Approximate values: calculated results with some random noise added.

The approximate r²SCAN prediction for the E(dopant in In0.25Ga0.75As) − E(dopant in GaAs) of Zn in place of Ga or In at the interface of In0.25Ga0.75As on GaAs(001) (1.56×10¹⁴ per cm²) is about -0.12 eV.
The table lists the approximate r²SCAN transition level (4+/2+) above Ev for C on O's site next to S on O's site in monoclinic HfO2 (P21/c) (remark: C_O–S_O(+4) may not be converged; a level of C_O–S_O may be missing) as 1.67 eV.
Turning to a solid solution of tin in copper at a temperature of 650 K, the approximate r²SCAN strongest segregation energy amounts to about -0.81 eV.
System: N substituting for P at the In0.5Al0.5P/In0.5Ga0.5P(001) heterointerface (areal density 0.78 × 10¹⁴ cm⁻²); functional: approximate r²SCAN; segregation energy from bulk In0.5Al0.5P: -0.02 eV.
This section concerns the Cd_Ga–Ga_i center in Ga1 N1, whose Eb (Cd_Ga[1-] + Ga_i[3+] -> (Cd_Ga-Ga_i)[2+], positive if bound) in approximate r²SCAN is 2.6 eV.
Using approximate r2SCAN+rVV10, we find that the rigid work of separation for the single-layer WSe2/Hf(10-10) interface is about 1.15 J/m2.
With approximate HSE06, the ΔEm ([0 0 1] direction) for Zr-vacancy-assisted migration of Zr-site Mg in monoclinic ZrO2 (P21/c, 6- charge state) (remark: The guest and the vacancy have formal charges of one sign, so they may repel, and be kept together only by the definition) is about 2.16 eV.
